Estimated by a model fitted to DFT

Compound	Functional	Remark	Work of separation [J/m²]
Zn$_{2}$V$_{2}$O$_{7}$(021) [C2/m] covered by Co(100) [Fm$\bar{3}$m]	ML-predicted r²SCAN+rVV10	this method failed a lab check: work of separation	1.27
Pm-3m SrHg(111) on Pm-3m BaSnO3(100)	ML-predicted r²SCAN+rVV10	this method failed a lab check: work of separation	2.39
Ba$_{3}$As$_{2}$O$_{8}$(0001) [R$\bar{3}$m] covered by TiGe$_{2}$(001) [Fddd]	ML-predicted r²SCAN+rVV10	this method failed a lab check: work of separation	0.48
AgMg(110) on Ta$_{2}$C(0001)	ML-predicted r²SCAN+rVV10	this method has passed no lab check, and failed one on pairs that react	3.26
Pnma Nb2C(100) on Pnma SrCaGe(101)	ML-predicted r²SCAN+rVV10	this method failed a lab check: work of separation	2.14
ThSe$_{2}$(101) [Pnma] covered by KBiS$_{2}$(10$\bar{1}$4) [R$\bar{3}$m]	ML-predicted r²SCAN+rVV10	-	0.51
P63/mmc Tb(0001) on Immm Ti3B4(001)	ML-predicted r²SCAN+rVV10	-	2.77
Bi$_{2}$Ir$_{2}$O$_{7}$(100) [Fd$\bar{3}$m] covered by WSi$_{2}$(001) [I4/mmm]	ML-predicted r²SCAN+rVV10	-	2.43
R-3m Ti5Al2C3(0001) on P21/m V2O5(001)	ML-predicted r²SCAN+rVV10	this method failed a lab check: work of separation	4.98
TlF(100) [Pbcm] covered by InGaN$_{2}$(010) [Pmc2$_{1}$] [wurtzite (10-10)]	ML-predicted r²SCAN+rVV10	-	0.65
ScAlN$_{2}$(110) [Pmc2$_{1}$] [wurtzite (10-10)] covered by Mo$_{5}$Si$_{3}$(110) [I4/mcm]	ML-predicted r²SCAN+rVV10	this method failed a lab check: work of separation	2.3
Nb$_{3}$Sn(111) [Pm$\bar{3}$n] covered by MoP(0001) [P$\bar{6}$m2]	ML-predicted r²SCAN+rVV10	-	4.38
LaNbO$_{4}$(010) [C2/c] covered by BN(110) [F$\bar{4}$3m]	ML-predicted r²SCAN+rVV10	-	1.58
Sc$_{2}$O$_{2}$S(0001) [P6$_{3}$/mmc] covered by PdCu$_{3}$(100) [Pm$\bar{3}$m]	ML-predicted r²SCAN+rVV10	this method failed a lab check: work of separation	0.96
Ga$_{2}$AsP(001) [P$\bar{4}$m2] [zincblende (100)] covered by CaO(100) [Fm$\bar{3}$m]	ML-predicted r²SCAN+rVV10	-	0.93
FeNi(001) [P4/mmm] covered by ZrSi$_{2}$(001) [Cmcm]	ML-predicted r²SCAN+rVV10	-	3.81
Pnma MoGe2(100) on Fm-3m KCl(100)	ML-predicted r²SCAN+rVV10	this method failed a lab check: work of separation	0.34
R-3m ScAlCO(01-12) on Pnma Bi2S3(100)	ML-predicted r²SCAN+rVV10	-	0.61
TiSi$_{2}$(010) [Fddd] covered by HfIr$_{3}$(111) [Pm$\bar{3}$m]	ML-predicted r²SCAN+rVV10	-	4.66
CoSn(20$\bar{2}$1) [P6/mmm] covered by Ta$_{2}$C(0001) [P$\bar{3}$m1]	ML-predicted r²SCAN+rVV10	-	4.09
Cu$_{2}$CdGeTe$_{4}$(001) [I$\bar{4}$2m] covered by Sm(0001) [P6$_{3}$/mmc]	ML-predicted r²SCAN+rVV10	this method failed a lab check: work of separation	2.04
TaC(100) [Fm$\bar{3}$m] covered by Re(0001) [P6$_{3}$/mmc]	ML-predicted r²SCAN+rVV10	-	3.59
Cu(111) on PtCoO$_{2}$(01$\bar{1}$2)	ML-predicted r²SCAN+rVV10	this method has passed no lab check, and failed one on pairs that react	2.24
Mo(110) on SrF$_{2}$(111)	ML-predicted r²SCAN+rVV10	this method failed a lab check: a work of adhesion's change between two substrates	0.58
Ce(111) on W-ended W$_{2}$B(001)	ML-predicted r²SCAN+rVV10	this method has passed no lab check, and failed one on pairs that react	3.93
InGaN$_{2}$(010) [Pmc2$_{1}$] [wurtzite (10-10)] covered by PdTe(10$\bar{1}$0) [P6$_{3}$/mmc]	ML-predicted r²SCAN+rVV10	this method failed a lab check: work of separation	1.27
In(101) [I4/mmm] covered by NiSi$_{2}$(111) [Fm$\bar{3}$m]	ML-predicted r²SCAN+rVV10	-	1.3
C2/m Nb2Se(001) on Im-3m Li(110)	ML-predicted r²SCAN+rVV10	-	1.24
CuPd(110) on LiCl(001)	ML-predicted r²SCAN+rVV10	this method failed a lab check: a work of adhesion's change between two substrates	0.55
Fd-3m LaRh2(110) on Fd-3m TiW(110) [bcc (110)]	ML-predicted r²SCAN+rVV10	-	4.36
SiGe(110) [F$\bar{4}$3m] covered by Xe(111) [Fm$\bar{3}$m]	ML-predicted r²SCAN+rVV10	-	0.16
Pm-3m HfIr3(111) on P-3m1 SiTe2(0001)	ML-predicted r²SCAN+rVV10	-	2.44